Estimates, from a fitted model

For each compound: ML-estimated energy gap [electronvolts]; ML-estimated highest zone-centre phonon frequency [cm-1]
Cl3In, 5.10 310
La3Ga4Bi3Te9S6, 0.74 310
ZnAl0.41Ga1.59O4, 4.85 720
Eu0.85Pr0.15BiW2O9 [Pnma, orthorhombic], 3.62 960
SrMgSF, 2.76 350
Na2ZrSe2O6F2 [Cmce, orthorhombic], 4.70 860
Er(CuSe)3, 0.91 220
Rb3AgAs4Se8, 1.68 270
Na0.5K0.5SmO2, 5.27 490
Rb4Si0.8Sn0.2S4, 3.15 550
Mo0.92Sn0.08Se2 [P63/mmc], 1.40 350
EuB4S7, 2.71 800
BaTiP2O8 [C2/m, monoclinic], 3.45 1200
LuV2BiO8, 2.59 900
Rb4Fe3Te14, 0.58 220
K2Ge3(SbS5)2, 2.38 440